Predictions of a model fitted to DFT for possibly hypothetical materials:

Calculations on La12In18Sn4GeBi [C2] with ML-r2SCAN meta-GGA yield an absorptive part of the interband relative permittivity at 2 eV of 22.5. With ML-r2SCAN meta-GGA, we obtain for ScNiCuIn [F-43m, cubic] an absorptive part of the interband relative permittivity at 2 eV of 10.7. With ML-r2SCAN meta-GGA, we obtain for Ba6Zr3Ti2Ag4Au6 [P4/nmm, tetragonal] an absorptive part of the interband relative permittivity at 2 eV of 13.0. With ML-r2SCAN meta-GGA, we obtain for La3AuPd12 [P4/mmm, tetragonal] an absorptive part of the interband relative permittivity at 2 eV of 16.0. With ML-r2SCAN meta-GGA, we obtain for BaLaPtGe2 [C2/m, monoclinic] an absorptive part of the interband relative permittivity at 2 eV of 11.8. Calculations on PrIn2Ag4Ge10IrAu6 [Pmm2, orthorhombic] with ML-r2SCAN meta-GGA yield an absorptive part of the interband relative permittivity at 2 eV of 24.0. With ML-r2SCAN meta-GGA, we obtain for ScRh2IrB [P4/mmm, tetragonal] an absorptive part of the interband relative permittivity at 2 eV of 25.1. With ML-r2SCAN meta-GGA, we obtain for Rh3SiTe [Pmc21, orthorhombic] an absorptive part of the interband relative permittivity at 2 eV of 23.6. Calculations on CrZn2SnN [I4/mmm, tetragonal] with ML-r2SCAN meta-GGA yield an absorptive part of the interband relative permittivity at 2 eV of 22.5. Calculations on Ba3Al4Ga2Sn6 [I4/mmm, tetragonal] with ML-r2SCAN meta-GGA yield an absorptive part of the interband relative permittivity at 2 eV of 26.3. Calculations on Sc2Ti8Ni8Ir2Pd [Pccm] with ML-r2SCAN meta-GGA yield an absorptive part of the interband relative permittivity at 2 eV of 18.0. Calculations on In4N5Ni2 [P2/m, monoclinic] with ML-r2SCAN meta-GGA yield an absorptive part of the interband relative permittivity at 2 eV of 6.8. With ML-r2SCAN meta-GGA, we obtain for MgB3 [Pm-3n, cubic] an absorptive part of the interband relative permittivity at 2 eV of 3.82. With ML-r2SCAN meta-GGA, we obtain for Zn4GePt3Rh8 [P-1, triclinic] an absorptive part of the interband relative permittivity at 2 eV of 25.9. Calculations on Ba2Yb2Si2AgPd3 [Pnma, orthorhombic] with ML-r2SCAN meta-GGA yield an absorptive part of the interband relative permittivity at 2 eV of 15.2. Calculations on Ni2MgCu3 [P-3m1, trigonal] with ML-r2SCAN meta-GGA yield an absorptive part of the interband relative permittivity at 2 eV of 15.9.